Calculated results with some random noise added

approximate hybrid DFT (HSE06) gives a N_O-Ga_Zr pair in monoclinic zirconium(IV) oxide [P2_1/c] a pair binding energy (positive means attraction) for EF = Ev + Eg/2 of -0.2 eV.
approximate hybrid DFT (HSE06) predicts that a Li_i-N_O pair in wurtzite zinc monoxide (remark: N_O–Li_i(+4) may not be converged) has a (+4/+1) level relative to the valence band maximum of -0.01 eV.
approximate hybrid DFT (HSE06) gives a Vac_C-B_C pair in diamond (carbon) (remark: B_C–v_C(-3) may not be converged) a pair binding energy (positive means attraction) for B_C′ + Vac_C′′ -> (B_C–Vac_C)′′′ of -1.27 eV.
approximate hybrid DFT (HSE06) gives Lu on Hf's site next to Mg on Hf's site in monoclinic HfO2 [P21/c] (remark: the host may rearrange around Lu_Hf–Mg_Hf(+1); the host may rearrange around Mg_Hf(+1)) a pair binding energy (positive means attraction) for Lu_Hf^× + Mg_Hf^• -> (Lu_Hf–Mg_Hf)^• of 0.75 eV.
approximate hybrid DFT (HSE06) gives C on O's site next to Ge on Ga's site in beta-Ga2O3 [C2/m] (remark: the host may rearrange around C_O–Ge_Ga(+7); C_O–Ge_Ga(+7) may not be converged; C_O–Ge_Ga(+5) may not be converged; the host may rearrange around C_O–Ge_Ga(+5)) a (+7/+5) level's depth below the conduction band minimum of 2.78 eV.
approximate hybrid DFT (HSE06) predicts that a H_i-Vac_S pair in tungstenite (tungsten(IV) sulfide) [P6_3/mmc] has a pair binding energy (positive means attraction) for Vac_S′ + H_i^× -> (Vac_S–H_i)′ of 2.28 eV.
approximate hybrid DFT (HSE06) gives a vacancy of C next to a vacancy of C in 4H-SiC [P63mc] a (0/-1) level's depth below the conduction band minimum of 0.79 eV.
approximate hybrid DFT (HSE06) gives an O_N-Ge_Ga pair in α-gallium mononitride a pair binding energy (positive means attraction) for p-type limit, EF = Ev of -0.73 eV.
approximate hybrid DFT (HSE06) gives H_i in c-elemental silicon a (+1/-1) level relative to the valence band maximum of 0.24 eV.
approximate hybrid DFT (HSE06) gives a Vac_N-C_N pair in β-trisilicon tetranitride a pair binding energy (positive means attraction) for C_N′ + Vac_N′ -> (C_N–Vac_N)′′ of -0.69 eV.
approximate DFT (r2SCAN) gives diffusion of In-site Sn via In vacancies in diindium trioxide [Ia-3] (bixbyite, doubly negative) a barrier to long-range migration in three dimensions of 2.66 eV.
approximate hybrid DFT (HSE06) predicts that a Si_Y-Si_Y pair in cubic yttrium sesquioxide (remark: the host may rearrange around Si_Y–Si_Y(+4)) has a (+4/+3) level relative to the valence band maximum of 0.15 eV.
approximate hybrid DFT (HSE06) predicts that a Sr_La-Al_La pair in A-type lanthanum sesquioxide has an acceptor ionization energy (0/-1) of 0.62 eV.
approximate DFT (r2SCAN) gives Na migration by the vacancy mechanism in ZnSe [F-43m] (zinc-blende, on Zn's site, paired with a vacancy of Zn, charge -3) (remark: The guest and the vacancy have formal charges of one sign, so they may repel, and be kept together only by the definition; In r2SCAN a form with the empty site further from the guest, or the host further rearranged, lies up to 0.2 eV below the lowest compact form; The r2SCAN search in 128 sites also met a path whose top is at only about 1.0 eV) a barrier to long-range migration in three dimensions of 1.04 eV.
approximate DFT (r2SCAN) gives diffusion of F-site Cl via F vacancies in calcium difluoride [Fm-3m] (fluorite-type, singly positive) a barrier to long-range migration in three dimensions of 0.1 eV.
approximate hybrid DFT (HSE06) gives a Ta_Hf-La_Zr pair in hafnium zirconate [Pc] (ordered alloy phase) an acceptor ionization energy (0/-1) of 4.98 eV.